# Values estimated by a neural network for real and hypothetical materials

| Formula | Symmetry | Method | Formation energy [eV atom⁻¹] |
|---|---|---|---|
| Ta3Se4S2 | P3m1, No. 156 | ML-r²SCAN+D4 | -1.01 |
| Sr3Zn3In | Cmcm, No. 63 | ML-DFT (r2SCAN) | -0.31 |
| Ac3N2 | R-3m, No. 166 | ML-DFT (r2SCAN) | -1.04 |
| BaPtSb | P2_13, No. 198 | ML-DFT (r2SCAN) | -1.08 |
| KLaO2 | R-3m, No. 166 | ML-hybrid DFT (HSE06) | -2.69 |
| RbAc2CuS4 | Cmcm, No. 63 | ML-r²SCAN+rVV10 | -1.94 |
| Cd2CuTaO5F | Pc, No. 7 | ML-DFT (r2SCAN) | -2.01 |
| CsK2LiGe3Si | Pmn2_1, No. 31 | ML-DFT (r2SCAN) | -0.27 |
| ordered Hf0.5Ti0.5N | Fd-3m, No. 227 | ML-DFT (r2SCAN) | -1.91 |
| Cu6P2Se5S3 | Pm, No. 6 | ML-DFT (r2SCAN) | -0.24 |
| Ba16CuY7Mo8O48 | I4mm, No. 107 | ML-r²SCAN+U | -3.00 |
| CeTi3CSn3 | Pm-3m, No. 221 | ML-DFT (r2SCAN) | -0.53 |